Machine-learning estimates, not calculations

alpha-Al2O3 (R-3c), nearest-neighbor pair of P substituting for O and La substituting for Al / surrogate HSE06 / binding energy (positive if they attract) (between neutral defects) 0.5 eV
Si2N2O (Cmc21), 1NN complex of B at a site normally held by Si with an extra Co atom between lattice sites / surrogate HSE06 / complex binding energy, B_Si(-1) + Co_i(+2) → B_Si–Co_i(+1) 2.57 eV
Hf0.5Zr0.5O2 in hafnia's polar orthorhombic form, with Hf and Zr in alternate (001) planes, Ge on Zr's site next to interstitial Cr / estimated HSE06 (remark: shallow levels aren't counted) / energy of the +3/+2 transition above the valence band top 2.12 eV
In2O3, Zr atom at an interstitial site with charge +2, bixbyite / surrogate r2SCAN / migration barrier 1.84 eV